Approximate values from a learned model for possibly hypothetical materials

Ti₄CrIn₇Sn₁₂ [I4̄, No. 82]; ML-r2SCAN; optical absorption per unit volume of a small spherical particle in water between 400 and 700 nm: 9.7 μm²/μm³
Cd₄Al [P3m1, No. 156]; ML-r2SCAN; optical absorption per unit volume of a small spherical particle in water between 400 and 700 nm: 5.03 μm²/μm³
ordered SrMg₀.₈Zn₀.₂ [P4/mmm, No. 123]; ML-r2SCAN; optical absorption per unit volume of a small spherical particle in water between 400 and 700 nm: 33.8 μm²/μm³
GeAgSn [P6₃/mmc, No. 194]; ML-r2SCAN; optical absorption per unit volume of a small spherical particle in water between 400 and 700 nm: 8.89 μm²/μm³
CaIn₂Al₁₀ [Cmcm, No. 63]; ML-r2SCAN; optical absorption per unit volume of a small spherical particle in water between 400 and 700 nm: 4.94 μm²/μm³
Hf₆ZnSi [P4/mmm, No. 123]; ML-r2SCAN; optical absorption per unit volume of a small spherical particle in water between 400 and 700 nm: 14.2 μm²/μm³
Ru₄Al₃As [P4/mmm, No. 123]; ML-r2SCAN; optical absorption per unit volume of a small spherical particle in water between 400 and 700 nm: 12.6 μm²/μm³
Ba2Mo2N5 [C2/m]; ML-r2SCAN; optical absorption per unit volume of a small spherical particle in water between 400 and 700 nm: 8.62 μm²/μm³
Tb₅Mg₅Sn₃Bi₃ [Pm, No. 6]; ML-r2SCAN; optical absorption per unit volume of a small spherical particle in water between 400 and 700 nm: 10.8 μm²/μm³
Sc₄GeIn₁₂ [Im3̄m, No. 229]; ML-r2SCAN; optical absorption per unit volume of a small spherical particle in water between 400 and 700 nm: 12.6 μm²/μm³
Sr₂Mo₇ZnP₃ [I4̄m2, No. 119]; ML-r2SCAN; optical absorption per unit volume of a small spherical particle in water between 400 and 700 nm: 10.5 μm²/μm³
Ca₁₆In₄₈Ga₇Ag [F4̄3m, No. 216]; ML-r2SCAN; optical absorption per unit volume of a small spherical particle in water between 400 and 700 nm: 11.3 μm²/μm³